Machine-learning estimates (not calculations)

[ML-r2SCAN] SrBe₄O₅ in Pnna, (010) surface plane: surface energy = 1.16 J/m²
[ML-PBEsol + SOC] Rh₃Au in Pm-3m: resistivity at 300 K = 11.4 μΩ cm
[ML-r2SCAN] SrSc₂Si₃O₁₀ in P2₁/m, pair of Sr_Sc and Sc_Sr antisite defects, charge: 0: energy to exchange two nearby atoms = 2.46 eV
[ML-HSE06 on a learned potential's paths] Ra2BeGeO5 in P2/m, Ra migration by the vacancy mechanism, charge: 2, path: the easiest: migration barrier = 1.08 eV